Estimates, from a fitted model

Columns: ML-estimated Debye characteristic temperature [K]; ML-estimated atomic volume Ω [Å³]
Gd3Co5O12: 487 11.08
Cu0.9Fe0.1: 333 11.94
As1 Fe1 La1 O5 Te2: 273 17.49
Se9 Sr2 Zn3 Zr2: 230 25.5
Nb0.522Pt0.0045Mo0.4485Co2.025: 443 12.57
Al2 Co5 Yb1: 364 13.28
CeCoAl2: 304 18.18
Ca2 Os2 Te7: 187 27.0
cubic Au1 Ga12 Tb4 (Im-3m, no. 229): 308 18.96
Al2 Be3 Ge6 Te18: 186 30.1
Ni5 Sb8: 276 19.22
Ba1 Pt4 Sn12: 191 23.8
Rh0.5Os0.5: 440 13.75
Ba1 Be13: 833 10.98
Fe0.86Ga0.14: 400 12.14
Ti0.96Cr1.9008Fe0.0192Mo0.12: 490 13.91
Ge12Ir6O5: 257 15.51
Au1 Sb1 Tb1: 223 23.7
WSe3: 180 23.1
hexagonal SrGa0.68Au0.32Ge (P6/mmm, no. 191): 260 24.5
Au1 In1 Tm1: 220 21.7
Nb0.15B2Mo0.85: 778 8.74
Al1 Mo6 Ni6: 420 13.14
Hf1 Pt2 Sn1: 191 17.68
B6 Ce5 Co19: 383 12.19
Co1.7Sn0.5Ge0.5: 368 13.05
B2 Ge2 Mg1 O8: 633 10.28
Ba0.85Ir4As9.6P2.4: 318 18.58
Zr2Ni0.26Fe0.74: 249 18.90
Cs2PtSn2: 126 37.7
O1 Se1 Ta1: 222 17.30
Co1 Ge2 Sm1: 323 18.03